# Properties predicted by machine learning for possibly hypothetical materials (not simulated directly)

When a neutral S vacancy in Y8GeP3S4 [P31m] (S-rich) is calculated with ML-DFT-r2SCAN, the defect formation energy is 4.99 eV.
We ran ML-DFT-r2SCAN on V_P^{0} in monoclinic magnesium zinc phosphide Mg2ZnP6 [Pm, #6] (P-rich chemical potentials) and found that its defect formation energy is 1.85 eV.
We ran ML-DFT-r2SCAN on V_In^{0} in hexagonal actinium indium silicide Ac3InSi5 [P-62m, #189] (In-rich chemical potentials) and found that its defect formation energy is 0.27 eV.
When V_Sc^{0} in cubic intermetallic Sc2OsAu [Fm-3m, #225] (Sc-rich chemical potentials) is calculated with ML-DFT-r2SCAN, the defect formation energy is 2.86 eV.